ML estimates (not simulated directly):

At the ML-r²SCAN level, BaLuSi2Te2S2 (R-3m) shows a heat of formation of -1.2 eV atom⁻¹.
According to ML-r2SCAN+rVV10, gallium dissolved at low concentration in carbon (P6₃/mmc, No. 194) has a solution energy relative to the elemental solute of 6.9 eV.
According to ML-r²SCAN, the Zn₃Ge₂O₇ (401) surface (C222₁, No. 20) has an E_vac − E_VBM of 7.2 eV.
At the ML-HSE06 level, Cs₂MgCl₄ (Pnma, No. 62) shows a clamped-ion dielectric permittivity ε(∞) of 2.4.
According to ML-r2SCAN with hybrid band edges, amorphous La0.7B0.3O1.5 on SiGe (remark: a learned potential made the glass; this method failed a lab check) has a barrier height for electrons going from SiGe to La₀.₇B₀.₃O₁.₅ of 2.6 eV.
At the ML-r²SCAN level, Au₂NpTe₃ (C2/m, No. 12) shows an average LTC at room temperature excluding isotope scattering, from r2SCAN Boltzmann transport calculations of 0.8 W m⁻¹ K⁻¹.
At the ML-r2SCAN+rVV10 level, Fr₂KH₃ (Immm, No. 71) shows a shear modulus μ of 7 GPa.
At the ML-r2SCAN+rVV10 level, amorphous Ge–Sb–P–S (22 at.% Ge, 31 at.% Sb, 17 at.% P and 30 at.% S) (remark: a learned potential made the glass) shows an E-modulus of 32 GPa.
At the ML-r²SCAN level, BeTe(110) with a V₃Ir overlayer shows an energy per unit interface area of 1.6 J/m².
According to ML-r²SCAN, TiSn7O16 (R-3) (at 300 K) has an isotopically pure lattice thermal conductivity of 20 W m⁻¹ K⁻¹.
According to ML-r2SCAN+rVV10, ThIn₃Sn₆Hg₂Sb₄ (Pmma, No. 51) has a heat of formation of -0.1 eV atom⁻¹.
According to ML-DD-RSH-CAM, a beryllium substitutional on boron in KB₂₁H₁₈ (C2, No. 5) (remark: further charges may be stable) has a (+/0) CTL above the VBM of 2.3 eV.